A fitted model's guesses for known or invented materials:

We ran ML-r2SCAN+rVV10 with HSE06 band edges on Cmce Ba5Sb4(100) on P4/nmm BiOF(001) and found that its valence offset (film less substrate) is 3.56 eV.
When SnTe(110) (Fm3̄m)/BaI₂(101) (Pnma), coincidence cell 3 is calculated with ML-r2SCAN+rVV10 with HSE06 band edges, the valence offset (film less substrate) is 2.30 eV.
We ran ML-r2SCAN+rVV10 on a NbIr(110) (P4/mmm)/AgGaS₂(101) (I4̄2d) junction (remark: this method failed a lab check) and found that its work of separation is 2.51 J/m².
We ran ML-r2SCAN+U on a neutral vacancy on the Cd sublattice in NiCdCaF₆ (space group P3̄1c, #163) (Cd-rich) and found that its defect formation energy is 7.80 eV.
We ran ML-r2SCAN with hybrid band edges on a GaP channel with an amorphous Ti₀.₈Nd₀.₂O₁.₉ dielectric (remark: a learned potential made the glass; this method failed a lab check; 4f levels left out) and found that its electron barrier is 0.30 eV.
When cadmium selenide (space group P6₃mc, #186) is calculated with ML-r2SCAN+rVV10 (remark: without LO-TO splitting), the top optical phonon is 189 cm⁻¹.
When Cs4Th4Sn2Te15P2 (space group P-1) is calculated with ML-r2SCAN+rVV10, the bulk modulus is 19.8 GPa.
We ran ML-r2SCAN+D3 on Ge₃₆Si₁₇S₄₇ glass (at.%) (remark: a learned potential made the glass) and found that its estimated gap without tail states is 1.71 eV.
When the largely disordered Al₃Co/amorphous Al₂O₃ interface, with 4.5 O/nm² at the interface is calculated with ML-r2SCAN (remark: a learned potential made the glass), the unrelaxed work of separation is 2.65 J/m².
When PbS(100) (Fm3̄m)/GaGeTe(0001) (R3̄m), coincidence cell 2 is calculated with ML-r2SCAN+rVV10 with HSE06 band edges, the valence offset (film less substrate) is 0.25 eV.
We ran ML-r2SCAN on a neutral Ge vacancy in Ge3IrO2 (space group Immm) (Ge-rich) and found that its defect formation energy is 0.82 eV.
When rock salt-structured SrO(001) with a W(110) overlayer is calculated with ML-r2SCAN+rVV10 (remark: this method failed a lab check), the work of separation is 1.19 J/m².
We ran ML-r2SCAN+rVV10 on a ScB₂(101̄1) (P6/mmm)/MoC(101̄0) (P6̄m2) junction (remark: this method failed a lab check) and found that its work of separation is 4.14 J/m².
When Ir₁₂Cr₃Co (space group P4₂/mnm, #136) is calculated with ML-r2SCAN, the energy of formation is -0.15 eV per atom.
We ran an ML model of a learned potential on Y₂O₃–SiO₂–Ta₂O₅ glass (39.4 mol% Y₂O₃, 54 mol% SiO₂, 6.6 mol% Ta₂O₅) and found that its density is 4.56 g/cm³.
We ran ML-r2SCAN on the Ir₃Ni/amorphous HfO₂ interface, with 2 O/nm² at the interface (remark: a learned potential made the glass; this method failed a lab check) and found that its effective work function is 5.02 eV.
We ran ML-HSE06 + SOC on an AlₓGa₁₋ₓP (x = 0.375)/In₀.₁₂₅Ga₀.₈₇₅As₀.₆₈₇₅Sb₀.₃₁₂₅ heterostructure on GaAs(001) (remark: this method failed a lab check) and found that its hole barrier from the first layer into the second is -1.05 eV.
We ran ML-r2SCAN on MnNiP₄O₁₂ (space group P1̄, #2) and found that its energy of formation is -2.25 eV per atom.
We ran ML-r2SCAN on Ga₁₁In₁₁Y₂N₂₄ (space group Pmc2₁, #26) and found that its bulk modulus is 160 GPa.
When Ca3Sc2(AsO4)4 (space group P21/c) is calculated with ML-r2SCAN, the static permittivity is 11.3.
When an InAs₁₋ₓPₓ (x = 0.5625)/GaAs₁₋ₓSbₓ (x = 0.5625) heterostructure on InP(001) is calculated with ML-HSE06 + SOC (remark: this method failed a lab check), the electron barrier from the first layer into the second is 0.39 eV.
When CuAlCa₉Si₁₄As₄P₁₈ (space group P2/c, #13) is calculated with ML-r2SCAN (remark: without LO-TO splitting), the top optical phonon is 527 cm⁻¹.
We ran ML-r2SCAN+rVV10 on SiO₂–Al₂O₃–P₂O₅–HfO₂ glass (57.9 mol% SiO₂, 14.5 mol% Al₂O₃, 11.3 mol% P₂O₅, 16.4 mol% HfO₂) (remark: a learned potential made the glass) and found that its density is 3.15 g/cm³.
We ran ML-r2SCAN on a neutral O vacancy in ZrSe2O6 (space group P1) (O-rich) and found that its defect formation energy is 2.70 eV.